| formula | symmetry | method | result |
|---|---|---|---|
| Ba2BiTlSe5 | Cmc2_1, No. 36 | ML-r²SCAN+rVV10 | crystallographic density Dx 6.54 g/cm3 |
| TiNb4N6 | Cmmm, No. 65 | ML-DFT-r2SCAN | L* 82.4 |
| Sc7LaO12 | I212121 | ML-DFT-r2SCAN | phonon contribution to the Helmholtz free energy (T = 600 K) -36 meV/atom |
| GaF3 | P6_3/m, No. 176 | ML-GW (G0W0@r²SCAN) | estimated smallest direct gap including spin–orbit coupling (SOC) 9.07 eV |